crystal	method	remark	electron barrier [eV]
R-3m SrCN$_{2}$(01-12) with an I4/mmm Mn$_{3}$Ga(001) overlayer	ML-r²SCAN+rVV10 with HSE06 band edges	this method failed a lab check	1.32
P4/nmm SrHCl(001) with an I4/mcm TiSb$_{2}$(112) overlayer	ML-r²SCAN+rVV10 with HSE06 band edges	this method failed a lab check	2.02